Neural-network predictions for real and hypothetical materials.

With ML-r2SCAN, we obtain for monoclinic Zn₂InAgO₄ in No. 15 an electronic part of the relative permittivity (εel) of 4.85.

With ML-HSE06, we obtain for Lu4N2Te2S in C2/m an electronic part of the relative permittivity (εel) of 7.29.